To the reader: each result here is what a machine-learned model estimates the named functional would give, not a calculation or measurement. Some random noise has been added.

Turning to a single Sc interstitial and interstitial Pt side by side in LaAlO3 (R-3c), the ML-estimated HSE06 neutral complex binding energy amounts to about 1.6 eV.
Density functional theory with ML-estimated HSE06 puts the defect-pair binding energy for the nearest-neighbour pair of Al at a site normally held by W and a single Fe interstitial in bulk 2H-WS2 (remark: all defects neutral) at 1.6 eV.
Checked the ML-estimated HSE06 binding energy (separated minus paired, all defects neutral) for the nearest-neighbour pair of substitutional In on the Al site and substitutional vanadium on the Al site in AlN and got 0.95 eV.
The ML-estimated HSE06 number for the pairing energy (isolated neutral defects minus neutral pair, positive if bound) of interstitial vanadium adjacent to a single Mn atom replacing Hf in hafnon, HfSiO4 is 9.4 eV.
The ML-estimated HSE06 value of the binding energy (neutral pair relative to its separate neutral parts, positive if bound) for ZrO2 with the Ca_Zr substitutional defect sitting right next to a single Fe atom replacing Zr is about 0.63 eV.
Applied to an empty Mo lattice site and Na at a site normally held by Mo side by side in bulk 2H-MoS2, ML-estimated HSE06 gives the neutral complex binding energy as 0.72 eV.
What does ML-estimated HSE06 give for the defect-defect binding energy of a pair of adjacent defects in MgO comprising substitutional Se on the O site and an interstitial H atom (remark: all defects neutral)? 0.4 eV.
Estimated binding energy (drop in energy from two distant neutral defects to one neutral pair) for the nearest-neighbour pair of an extra Na atom between lattice sites and the B-on-Y substitution in Y2O3 (Ia-3) (ML-estimated HSE06): about 2.5 eV.
Checked the ML-estimated HSE06 pair stabilization energy (energy saved by combining two neutral defects into a neutral complex) for H substituting for O paired with interstitial Pd at nearest-neighbour distance in Al2O3 (C2/m) and got 5.04 eV.
The ML-estimated HSE06 data give the pair binding energy (neutral charge states, negative if unbound) for the Sc interstitial and an interstitial C atom on neighbouring sites in Si3N4 as about 3.2 eV.
If ML-estimated HSE06 is used for interstitial C and P occupying one Te site side by side in CdTe, the resulting complex binding energy (sum of the two neutral formation energies minus that of the neutral pair) is 2.63 eV.
ML-estimated HSE06 puts the complex binding energy (sum of the two neutral formation energies minus that of the neutral pair) for HfSiO4 containing interstitial Ru and interstitial Cu as nearest neighbours at 0.5 eV.
At the ML-estimated HSE06 level, the neutral binding energy (referenced to the two isolated neutral defects, positive if pairing is favoured) for the Te_O substitutional defect as a nearest neighbour of interstitial F in SnO2 is 2.1 eV.
For interstitial Cl directly beside the V_Ti defect in anatase TiO2 (remark: all defects neutral), the ML-estimated HSE06 defect-pair binding energy is about 4.0 eV.
